Estimates, from a fitted model

# ML-estimated melting point [kelvins]; ML-estimated heat of formation [eV/at.]
SeAl₂: 1218 -0.50
Ca₀.₃Sr₀.₇F₂: 1590 -4.22
NiCa: 1050 -0.10
B5Y2: 2647 -0.67
SnNdCs₄Cl₉: 860 -2.13
Na₁₂Sb₄Se₁₃: 839 -0.92
Ag0.18Cu1.62Se: 1153 -0.18
RuI₄: 599 -0.16